Estimates, from a fitted model

# ML-estimated C_12 [GPa]; ML-estimated enthalpy of formation [eV/atom]; ML-estimated shear modulus [gigapascals]
Ir0.1Pt0.9 is 220, 0.05, 70
CdN3 [I4_1/amd] is 33, 0.53, 16
Ce3In2Pd10 is 100, -0.77, 38
Zn0.74Fe0.18Mg0.08Sc0.1Al1.9O4 is 170, -3.07, 100
Mn3Zn7 is 60, -0.08, 51
Co0.95Ni0.05 is 160, 0.01, 79
Ti5B2Sb is 80, -0.69, 100
Mo3Sb6.4Te0.6 [Im-3m] is 76, -0.12, 62
Rb2AgSbCl6 [Fm-3m] is 20, -1.45, 9
Fe2.925Ca0.081Mg0.069Al1.9Si0.6Ge2.4O12 is 120, -2.35, 90
Ag0.97Au0.03 is 90, 0.00, 31
Cs2GdI5 is 7.5, -1.72, 5.7
Ca4Br6O19 [P3] is 19, -0.93, 17
ZrSbCu2 is 100, -0.46, 55
Nb0.49Mo0.51 is 140, -0.13, 80
B0.15Xe0.85 is 4.4, -0.27, 3.4
BaLiCl3 is 21, -2.63, 19
Tc0.8Ru0.2 is 230, -0.05, 140
GaCuNi2 is 140, -0.29, 69
F2 is 3.6, -0.22, 3.5
ScI3 is 7.9, -1.40, 9
NaBe3AsF12 is 10, -3.00, 12
MgCdF4 is 69, -3.12, 36
ErSi2 is 60, -0.56, 42
ZrN0.0094C0.9306 is 100, -1.07, 170
Ni0.2Pt0.8 is 210, -0.03, 80
Pt0.97Fe0.03 is 240, 0.00, 68
Ge0.98Ga0.02 is 44, 0.00, 44
Ti0.58Ni1.42 is 150, -0.40, 79
Tl0.0455MoC0.8645 is 180, -0.14, 150
Ar0.95Ag0.05 is 2.4, -0.81, 1.8
Nb3Mo7 is 160, -0.07, 90